Task: estimate the ML-r2SCAN+U result for triclinic NaMo$_{3}$O$_{4}$(PO$_{4}$)$_{3}$ (P$\bar{1}$, #2).
Answer: hole mass 5.9 m0

Q: What does ML-DFT (r2SCAN) give for amorphous Si$_{0.51}$Sr$_{0.44}$Ta$_{0.05}$O$_{0.89}$N$_{0.46}$ (remark: a learned potential made the glass)?
A: The formation energy E$_{f}$ is -2.46 eV atom⁻¹.

Q: What does an ML model of a learned potential give for amorphous S$_{67}$Sb$_{19}$Te$_{9}$Ga$_{5}$?
A: The density (d) is 3.65 g/cm3.

Q: What does ML-r2SCAN+rVV10 give for a BaNbO$_{3}$(100)/Ba$_{4}$Ta$_{2}$O$_{9}$(0001) junction (remark: this method failed a lab check)?
A: The W$_{sep}$ is 1.13 J m⁻².